Throughout this document, values are a machine-learned model's estimates of what the named functional would produce, not calculations or measurements. Some random noise has been added.

Question: For the Cu(001)/W5Si3(101) interface with 1.9 atoms of S per square nanometre (remark: not checked against measurements), what is the impurity-modified work of separation in ML-predicted r²SCAN? Answer: 2.07 J/m^2.
ML-predicted r²SCAN+rVV10 puts the relaxed work of separation for In(101)/ScPO4(100) with B at a dose of 8.8e14 cm^-2 between film and substrate (remark: this method failed a lab check: a work of adhesion's change between two substrates) at about 0.49 J/m^2.
Within the ML-predicted r²SCAN approximation, the relaxed work of separation (impurity left on the energetically preferred surface) for Cr(110) in contact with NiGe(210) across an interface containing Si at an areal density of 8.0 nm^-2 (remark: not checked against measurements) takes the value 2.54 J/m^2.
For reference, the ML-predicted r²SCAN+rVV10 relaxed work of separation (impurity left on the energetically preferred surface) for an interface holding C at an areal density of 7.4 nm^-2 between AgMg(110) and baddeleyite-structured ZrO2(111) (remark: this method failed a lab check: a work of adhesion's change between two substrates) is about 0.8 J/m^2.
Based on ML-predicted r²SCAN, the relaxed adhesion energy (work per area to split the interface, minimized over which surface keeps the impurity) for Ag(111) on NiSi2(111) with 0.57 ML of O between them (remark: not checked against measurements) is estimated at 0.9 J/m^2.
For the Co(0001)-on-La2O3(0001) interface carrying C at 1/4 monolayer coverage (remark: this method failed a lab check: a work of adhesion's change between two substrates), the relaxed separation work (lower of the values for leaving the impurity on the film or on the substrate) expected from ML-predicted r²SCAN+rVV10 is 1.26 J/m^2.
Method: ML-predicted r²SCAN; property: impurity-modified work of separation; structure: Ta2C(01-11) covered first with 11.5 atoms/nm² of O and then with K(110) (remark: not checked against measurements); value: 1.51 J/m^2.
Our ML-predicted r²SCAN+rVV10 estimate of the relaxed work of adhesion for the Rh(111)/LiF(110) boundary decorated with 3.8 Cl atoms per square nanometre (remark: this method failed a lab check: a work of adhesion's change between two substrates) is about 0.28 J/m^2.
